Estimates, from a fitted model

Table. ML-estimated energy of formation [eV per atom].
Sn2Os: -0.01
Cl₂NaNi: -1.3
Se₀.₆₉Te₀.₃₁: -0.03
BBrTe: -0.16
Si₁₉Yb₁₄: -0.67
H₁₂O₁₀WZn: -1.3
N₂VZr: -1.5
Cl₂CuMgO₃Te: -1.5
Sb₂Se₅: -0.17
InB2 (Fd-3m): 0.22
As₇Ba₂Cl: -0.8
As₆C₆Na₂Pt (P3̄1m, no. 162): 0.48
Na5Mg3Mn2F15: -3.3
Ba₄PdS₆ (R3̄c, no. 167): -1.9
ClK₃Mo₂O₇ (P6₃/mmc, no. 194): -2.2
ErITe: -1.5